Properties predicted by machine learning for possibly hypothetical materials (not simulated directly).

ML-r2SCAN predicts that TaPt3Cu2 (P4/mmm) has a lowest principal unscreened plasma frequency of 5.24 eV.